Learned estimates of DFT results for possibly hypothetical materials (not calculations).

According to ML-r²SCAN, Ir2Ta5 (P6/mmm, No. 191) has a predicted VBM–CBM gap of 0.00 eV.